Mg₂₄GaAl₁₅N₃₂ (P1, No. 1) by ML-r²SCAN => bulk modulus 151 GPa
amorphous B44Ge15H24C17 at 2.239 g/cm³ by ML-r²SCAN (remark: a learned potential made the glass) => total dielectric constant (electronic + ionic) 13.3
Sb₂S₃(100) (Pnma) contacted by BaPd(010) (Cmcm) by ML-r²SCAN+rVV10 with HSE06 band edges (remark: this method failed a lab check) => Schottky barrier height for electrons 0.30 eV
barium oxide (P6₃mc, No. 186), Cl_O center by ML-HSE06 (remark: further charges may be stable) => trap level Et − Ev (+/0) 3.52 eV
junction between In₀.₅₆₂₅Ga₀.₄₃₇₅P and Si₀.₈₄₃₇₅Ge₀.₀₆₂₅Sn₀.₀₉₃₇₅ on a (001) GaAs substrate by ML-HSE06 + SOC (remark: this method failed a lab check) => Ec(Si₀.₈₄₃₇₅Ge₀.₀₆₂₅Sn₀.₀₉₃₇₅) - Ec(In₀.₅₆₂₅Ga₀.₄₃₇₅P) -0.44 eV
V₆GeSn (Pm3̄, No. 200) by ML-r²SCAN => heat of formation -0.22 eV/atom
Rb3Sc4I8 (R-3m), (0001) surface by ML-r²SCAN+rVV10 => workfunction 2.74 eV
junction between AlSb and GaAs₀.₆₂₅Sb₀.₃₇₅ on a (001) InAs substrate by ML-HSE06 + SOC (remark: this method failed a lab check) => Ev(AlSb) - Ev(GaAs₀.₆₂₅Sb₀.₃₇₅) -0.29 eV